Machine-learning estimates, not calculations

Formula; System; Theory; Result
silicon; Cr_int with charge +2; ML-estimated HSE06; energy barrier for diffusion (excluding formation) 0.91 eV
alpha-quartz SiO2; nearest-neighbor pair of a sodium interstitial and an arsenic atom occupying a silicon site; ML-HSE06; complex binding energy with E_F at mid-gap 0.65 eV